Machine-learning estimates, not calculations

{"compound": "CuInO2 (11-20) with a MgGeAs2 (001) overlayer", "method": "ML-estimated r2SCAN+rVV10", "work per unit area to separate the interface into two free surfaces [J m-2]": 1.72}
{"compound": "BaAg2 (011) with a Cu2SnTe3 (121) overlayer", "method": "ML-estimated r2SCAN+rVV10", "work per unit area to separate the interface into two free surfaces [J m-2]": 1.32}
{"compound": "Cu2CdGeSe4 (001) with a NaN3 (01-12) overlayer", "method": "ML-estimated r2SCAN+rVV10", "work per unit area to separate the interface into two free surfaces [J m-2]": 0.31}
{"compound": "Cmcm Fe3Al2Si4(010) on Pa-3 PdAs2(110)", "method": "ML-estimated r2SCAN+rVV10", "work per unit area to separate the interface into two free surfaces [J m-2]": 2.51}
{"compound": "NiSi (111)–Ni (111) interface", "method": "ML-estimated r2SCAN+rVV10", "remark": "this method has passed no lab check, and failed one on pairs that react", "reversible work per unit area to separate the interface into two free surfaces [J m-2]": 4.09}
{"compound": "NdCd (110) with a HoTl (111) overlayer", "method": "ML-estimated r2SCAN+rVV10", "work per unit area to separate the interface into two free surfaces [J m-2]": 1.92}
{"compound": "CdCl2 (0001) with a SrIn2O4 (001) overlayer", "method": "ML-estimated r2SCAN+rVV10", "work per unit area to separate the interface into two free surfaces [J m-2]": 0.4}
{"compound": "RbBr (100) with an Y2Ge2O7 (001) overlayer", "method": "ML-estimated r2SCAN+rVV10", "work per unit area to separate the interface into two free surfaces [J m-2]": 0.56}
{"compound": "Ge (111) with a Cu3Al (021) overlayer", "method": "ML-estimated r2SCAN+rVV10", "remark": "this method failed a lab check: work of separation", "work per unit area to separate the interface into two free surfaces [J m-2]": 2.07}
{"compound": "Ti2GaC (0001) with a Ho (0001) overlayer", "method": "ML-estimated r2SCAN+rVV10", "work per unit area to separate the interface into two free surfaces [J m-2]": 3.27}
{"compound": "MgMoO4 (110) with a La2Si2O7 (001) overlayer", "method": "ML-estimated r2SCAN+rVV10", "work per unit area to separate the interface into two free surfaces [J m-2]": 0.75}
{"compound": "AgGaSe2 (101) with a LaS (100) overlayer", "method": "ML-estimated r2SCAN+rVV10", "remark": "this method failed a lab check: work of separation", "work per unit area to separate the interface into two free surfaces [J m-2]": 1.29}
{"compound": "ZrS (001) with a NbTe2 (10-1) overlayer", "method": "ML-estimated r2SCAN+rVV10", "work per unit area to separate the interface into two free surfaces [J m-2]": 0.56}
{"compound": "TlErS2 (0001) with a VB2 (10-11) overlayer", "method": "ML-estimated r2SCAN+rVV10", "remark": "this method failed a lab check: work of separation", "work per unit area to separate the interface into two free surfaces [J m-2]": 0.51}
{"compound": "MoO3 (100) with a BiO2 (100) overlayer", "method": "ML-estimated r2SCAN+rVV10", "work per unit area to separate the interface into two free surfaces [J m-2]": 0.24}
{"compound": "Pm-3m LaSn3(110) on Pnma SnSe(100)", "method": "ML-estimated r2SCAN+rVV10", "remark": "this method failed a lab check: work of separation", "work per unit area to separate the interface into two free surfaces [J m-2]": 0.78}
{"compound": "AgInS2 (101) with a ZnIn2Te4 (100) overlayer", "method": "ML-estimated r2SCAN+rVV10", "work per unit area to separate the interface into two free surfaces [J m-2]": 0.55}
{"compound": "Ag2ZnSnS4 (001) with a TiH2 (101) overlayer", "method": "ML-estimated r2SCAN+rVV10", "remark": "this method failed a lab check: work of separation", "work per unit area to separate the interface into two free surfaces [J m-2]": 0.77}
{"compound": "MgGeP2 (001) with a Fe3O4 (100) overlayer", "method": "ML-estimated r2SCAN+rVV10", "remark": "this method failed a lab check: work of separation", "work per unit area to separate the interface into two free surfaces [J m-2]": 1.33}
{"compound": "PbI2 (0001) with a Ni (100) overlayer", "method": "ML-estimated r2SCAN+rVV10", "remark": "this method failed a lab check: work of separation", "work per unit area to separate the interface into two free surfaces [J m-2]": 0.99}
{"compound": "WSi2 (110) with a Pd13Te3 (111) overlayer", "method": "ML-estimated r2SCAN+rVV10", "work per unit area to separate the interface into two free surfaces [J m-2]": 3.57}
{"compound": "CsHgF3 (110) with a TiSi (001) overlayer", "method": "ML-estimated r2SCAN+rVV10", "remark": "this method failed a lab check: work of separation", "work per unit area to separate the interface into two free surfaces [J m-2]": 2.31}
{"compound": "P4/mmm TiAlN2(001) [rock salt (100)] on F-43m ScPdSb(100)", "method": "ML-estimated r2SCAN+rVV10", "remark": "this method failed a lab check: work of separation", "work per unit area to separate the interface into two free surfaces [J m-2]": 1.76}
{"compound": "Ca2AsI (10-14) with a MoB (001) overlayer", "method": "ML-estimated r2SCAN+rVV10", "remark": "this method failed a lab check: work of separation", "work per unit area to separate the interface into two free surfaces [J m-2]": 1.19}
{"compound": "YP (100) with a CoSn2 (101) overlayer", "method": "ML-estimated r2SCAN+rVV10", "work per unit area to separate the interface into two free surfaces [J m-2]": 0.82}
{"compound": "Fm-3m Ir(100) on Immm RbO(011)", "method": "ML-estimated r2SCAN+rVV10", "remark": "this method failed a lab check: work of separation", "work per unit area to separate the interface into two free surfaces [J m-2]": 0.72}
{"compound": "Nb (110) with a TaSi2 (0001) overlayer", "method": "ML-estimated r2SCAN+rVV10", "work per unit area to separate the interface into two free surfaces [J m-2]": 4.87}
{"compound": "MnO (100) with a HgPo (100) overlayer", "method": "ML-estimated r2SCAN+rVV10", "remark": "this method failed a lab check: work of separation", "work per unit area to separate the interface into two free surfaces [J m-2]": 0.88}
{"compound": "Pnnm Pd2B(101) on Pnma PtGe(001)", "method": "ML-estimated r2SCAN+rVV10", "work per unit area to separate the interface into two free surfaces [J m-2]": 2.29}
{"compound": "P4/mmm PdHg(101) on I-4 Ti3Ge(110)", "method": "ML-estimated r2SCAN+rVV10", "work per unit area to separate the interface into two free surfaces [J m-2]": 2.6}
{"compound": "SrSnO3 (001) with a cubic CdS (110) overlayer", "method": "ML-estimated r2SCAN+rVV10", "work per unit area to separate the interface into two free surfaces [J m-2]": 1.3}
{"compound": "Ta4AlC3 (0001) with a RuO2 (101) overlayer", "method": "ML-estimated r2SCAN+rVV10", "work per unit area to separate the interface into two free surfaces [J m-2]": 4.91}